Estimates from a network trained on simulations for materials that may not exist:

[ML-HSE06] Mg2CdP2 (P3m1), P vacancy (remark: further charges may be stable): acceptor level (0/-) above Ev = 1.33 eV
[ML-HSE06] Li3GeSe3 (R-3), P on Se's site (remark: further charges may be stable): acceptor level (0/-) above Ev = 1.26 eV